# Machine-learning estimates for real and hypothetical materials (not simulated directly)

Sn2BrF3 [C2221, no. 20]; ML-r2SCAN meta-GGA; effective d_33 along the optimum direction 4 pC/N
SrVO3Cl [Pnma, no. 62]; ML-r2SCAN meta-GGA; frequency of the strongest IR mode 569 1/cm